HfNbOZr₂ in P4/mmm, neutral missing Hf atom, Hf-rich / ML-r2SCAN / unrelaxed defect formation energy: 3.48 eV
CCr₂ in P3̄m1, neutral missing Cr atom, Cr-rich / ML-r2SCAN / unrelaxed defect formation energy: 2.52 eV
Ni₃P₂Sc in C2/m, neutral missing Sc atom, Sc-rich / ML-r2SCAN / unrelaxed defect formation energy: 3.82 eV
CNb₂S in P6₃/mmc, neutral missing S atom, S-rich / ML-r2SCAN / unrelaxed defect formation energy: 3.01 eV
GeScTi in P4/nmm, neutral missing Ge atom, Ge-rich / ML-r2SCAN / unrelaxed defect formation energy: 3.76 eV
Bi4Al2O9 in P21/c, neutral O vacancy, O-rich / ML-r2SCAN / unrelaxed defect formation energy: 4.35 eV
Al₃PtTh in I4mm, neutral missing Th atom, Th-rich / ML-r2SCAN / unrelaxed defect formation energy: 4.41 eV
Bi₅In₂Sn₅ in C2/m, neutral missing In atom, In-rich / ML-r2SCAN+rVV10 / unrelaxed defect formation energy: 0.56 eV